Learned estimates of DFT results for possibly hypothetical materials (not simulated directly)

We ran ML-r2SCAN+rVV10 on amorphous Al45Fe29Si26 oxide (remark: a learned potential made the glass) and found that its Young's modulus is 102 GPa.
When Zn-Ge-Hf-Si-O glass (cation ratio Zn:Ge:Hf:Si = 70:16:9:5) is calculated with ML-r2SCAN+rVV10 (remark: a learned potential made the glass), the volumetric mass density is 5.67 g/cm³.